Estimates for ideal, clean interfaces

[ML-r2SCAN+rVV10] Pm-3m TiIr3(111) on P6/mmm AlB2(0001): ideal work of separation = 4.81 J m⁻²
[ML-r2SCAN+rVV10] rhombohedral BaTiO3 (11-20) with an orthorhombic NiSb2 (110) overlayer (remark: this method failed a lab check: work of separation): ideal work of separation = 0.79 J m⁻²